Approximate values from a learned model for possibly hypothetical materials (not simulated directly):

1. Zr3Re2W9 in Pmma: ML-r²SCAN lattice vibrational free energy at 50 K 29.7 meV/atom
2. La1 Pd5 Sn1 in P4/mmm, tetragonal: ML-r²SCAN electronic DOS at the Fermi energy 0.201 per eV per atom